Output of a DFT surrogate for possibly hypothetical materials.

crystal  theory  ΔΦ (film relative to the substrate) [eV]
V3Si (110) on top of CoAl (110)  ML-r²SCAN+rVV10  -1.1
Ti3AlC (100) on top of SrPd2 (111)  ML-r²SCAN+rVV10  1.4